Machine-learning estimates, not calculations

| formula | space group | system | method | result |
|---|---|---|---|---|
| Al2O3 | C2/m | Si migration by the interstitial mechanism, θ-phase, charge +2 | ML-estimated HSE06 | long-range migration barrier 1.01 eV |
| Ga2O3 | C2/m | interstitial N with charge +5, β-phase | surrogate r2SCAN | hopping barrier for long-range diffusion 1.61 eV |
| zinc-blende CdTe | - | interstitial Au with charge +1 | ML-estimated r2SCAN | diffusion barrier 0.4 eV |
| hafnon, HfSiO4 | - | Ar in interstitial configuration with charge 0 | ML-r2SCAN | migration barrier 0.18 eV |
| HfO2 | - | Pd interstitial carrying total charge +2, monoclinic | ML-predicted r2SCAN | diffusion barrier 3.72 eV |
| 4H-SiC | - | vacancy-mediated H_C (V_C partner), q = -2 | ML-predicted r2SCAN | energy barrier for diffusion (excluding formation) 3.24 eV |
| cuprite Cu2O | - | +3 state of interstitially diffusing Mn | estimated r2SCAN | migration enthalpy 0.62 eV |
| Al | Fm-3m | Li migration by the vacancy mechanism, fcc, on Al's site, paired with a vacancy of Al | estimated r2SCAN | migration energy 0.76 eV |